Estimates, from a fitted model

For each compound: ML-estimated E_g [eV]; ML-estimated enthalpy of formation ΔH_f [eV per atom]; ML-estimated atomic volume Ω [Å³]; ML-estimated static dielectric constant ε(0)
sodium magnesium chloride NaMgCl<sub>3</sub> = 7.4, -2.2, 22, 7.2
Sn0.7Ca0.3S = 1.3, -1.0, 24, 39.8
ZnGaAlTe4 = 1.9, -0.55, 30, 10.7
Cu<sub>3</sub>S<sub>1.2</sub>Se<sub>0.8</sub>Br<sub>2</sub>O<sub>6</sub> = 2.6, -0.9, 16.2, 6.8
magnesium ruthenium oxide Mg<sub>0.08</sub>Ru<sub>1.92</sub>O<sub>3</sub> = 0.66, -1.1, 10.4, 14.8
GaAs<sub>0.25</sub>P<sub>0.75</sub> = 2.1, -0.49, 21, 11.5
Ca<sub>3</sub>As<sub>5</sub>NO<sub>14</sub> = 4.3, -2.0, 13.7, 9.1
SnS<sub>0.95</sub>Se<sub>0.05</sub> = 1.1, -0.52, 25, 31.5
Sr<sub>10</sub>Ge<sub>16</sub>(B<sub>2</sub>O<sub>17</sub>)<sub>3</sub> = 5.3, -2.5, 12.7, 9.4
ZnSc<sub>2</sub>S<sub>2.85</sub>Se<sub>1.15</sub> = 1.9, -1.8, 21, 13.9
lead zirconium titanium oxide PbZr<sub>0.67</sub>Ti<sub>0.33</sub>O<sub>3</sub> = 3.7, -2.6, 13.8, 176
ScTeCl (P6<sub>3</sub>mc) = 1.6, -1.8, 28, 13.5
copper aluminum gallium telluride CuAl<sub>0.61</sub>Ga<sub>0.39</sub>Te<sub>2</sub> = 1.6, -0.42, 27, 10.5
As<sub>0.86</sub>S<sub>0.14</sub> (Fd-3m) = 1.0, -0.02, 23, 21.3
magnesium palladium niobium oxide MgPdNb<sub>2</sub>O<sub>8</sub> = 2.2, -2.4, 11.6, 15.9
Zn0.96Y0.04O = 3.3, -1.9, 12.2, 8.9
GdLuO3 = 5.8, -3.8, 13.9, 23.1
SrAs2Se0.36O5.64 = 4.0, -2.0, 14.2, 9.2
ErP<sub>5</sub>O<sub>14</sub> = 7.6, -2.7, 13.1, 5.9
potassium holmium selenide KHoSe<sub>2</sub> = 3.2, -2.0, 28, 10.9
cesium beryllium phosphide CsBe<sub>4</sub>P<sub>3</sub> = 1.8, -0.52, 17.0, 11.7
niobium thallium telluride Nb<sub>2</sub>Tl<sub>4</sub>Te<sub>11</sub> = 0.57, -0.31, 33, 27.7
BaGdCl<sub>4.85</sub>O<sub>0.15</sub> = 5.9, -2.8, 27, 8.6
Hg0.49Cd0.51O = 2.1, -0.9, 15.3, 8.7